Estimates, from a fitted model

Columns: ML-estimated volume modulus [GPa]; ML-estimated formation enthalpy [eV/atom]; ML-estimated point of fusion [K]
BaAl$_4$O$_7$ 110, -3.5, 2190
Nb$_3$Pb$_7$ 70, 0.03, 1055
ruthenium trioxide (RuO$_3$) (Im$\bar{3}$) 103, -0.80, 1052
NaCaMn$_2$F$_7$ 69, -3.3, 1160
KO$_2$F 20.1, -1.4, 533
Ga3Se4 43.6, -0.9, 1231
Cl$_5$Cs$_3$Pb 12.0, -1.9, 870
Pr$_2$CuN 76, -0.79, 1410
NaMn(SO$_4$)F 56, -2.1, 1052
BRhS3 87, -0.55, 1217
Hf$_2$Se$_3$ 73, -1.5, 1948
CeMn₅Si₅ 144, -0.46, 1620
GdCoO$_3$ 177, -2.6, 2041
Nb$_{0.36}$Mo$_{0.64}$B$_2$ 283, -0.52, 2794
Co$_{0.94}$Mn$_{0.06}$Cr$_2$Te$_4$ 45.3, -0.33, 1142
Cs$_2$Ca(CO$_3$)$_2$ 41.3, -2.2, 1153
InAs$_2$N 67, 0.02, 969
Pt$_2$Br 62, -0.05, 1024
Tb2Nb3V6Cd6 106, -0.04, 1441
Cd2FeF6 90, -2.4, 1189
GdAsO$_2$ 87, -2.7, 1728
MgN$_2$ 86, -0.31, 1180
Au$_{0.5}$Pd$_{0.5}$Te$_2$ (P$\bar{3}$m1) 54, -0.17, 935
Cs6TbCr4O15 30.6, -2.3, 1283